{"formula": "AuZn–6H-SiC(0001) interface", "xc": "ML-r2SCAN with HSE06 band edges", "remark": "this method failed a lab check", "hole barrier [eV]": 1.59}
{"formula": "CuSe₂–O-terminated diamond(110) interface", "xc": "ML-r2SCAN with HSE06 band edges", "remark": "this method failed a lab check", "hole barrier [eV]": 1.91}
{"formula": "YPt₂–InAlAs₂(110) interface", "xc": "ML-r2SCAN with HSE06 band edges", "remark": "this method failed a lab check", "hole barrier [eV]": 0.86}
{"formula": "YAu–diamond(110) interface", "xc": "ML-r2SCAN with HSE06 band edges", "remark": "this method failed a lab check", "hole barrier [eV]": 1.06}